Surrogate-model predictions for materials that may not exist.

Calculations on BeMoO (space group No. 225) with ML-r²SCAN yield an estimated E_gap of 0.00 eV.

With ML-HSE06+SOC, we obtain for the In₀.₇₅Al₀.₁₈₇₅Ga₀.₀₆₂₅As/GaSb heterojunction, strained to In₀.₀₆₂₅Al₀.₉₃₇₅Sb (001) (remark: this method failed a lab check) a valence band offset ΔEv (positive if lower in the second layer) of -0.53 eV.

With ML-r²SCAN, we obtain for amorphous SiO2/HfO2 with an oxide layer of Sm (remark: a learned potential made the glass; this method failed a lab check; the HfO2 is largely crystalline) a threshold voltage shift of -0.492 V.

With ML-r2SCAN with HSE06's shift, we obtain for a-Ge–Zr–Ti–O (25 at.% Ge, 4.3 at.% Zr, 4 at.% Ti and 66.7 at.% O) (remark: a learned potential made the glass; this method failed a lab check) an estimated Tauc bandgap Eg of 4.91 eV.

With ML-r2SCAN+rVV10, we obtain for the (100) surface of TiMgRuAl (space group F-43m) an E_surf of 1.83 J m-2.

With ML-HSE06 on a learned potential's paths, we obtain for Baᵢ migration in Ba₃Pt₂O₇ (space group No. 63) (ion charge: 2, path: the easiest) an E_mig of 1.14 eV.

With ML-r²SCAN, we obtain for AuIr on top of a-SiO₂ (remark: a learned potential made the glass; this method failed a lab check) an EWF of 4.77 eV.

Calculations on C10H8CdCl2N2 (space group Pm) with ML-r2SCAN+rVV10 yield an effective mass of a hole (m*h) of 3.5 m₀.

With ML-r2SCAN+U+rVV10, we obtain for CoGe₃F₈ (space group No. 12) a me* of 8.0 m₀.

With ML-r²SCAN, we obtain for Cs₄Pt₃Hg₁₀(001) surface (space group No. 139) an E_vac − EF of 2.18 eV.

With ML-r²SCAN, we obtain for a single Ni ↔ Ge site swap in Ni₃₁Ge₁₂ (space group No. 150) (charge: 0) an energy cost of swapping two nearby atoms of 1.16 eV.

Calculations on In0.0625Ga0.9375N/GaN on GaN(0001) with ML-HSE06+SOC (remark: this method failed a lab check) yield a valence band offset ΔEv (positive if lower in the second layer) of 0.08 eV.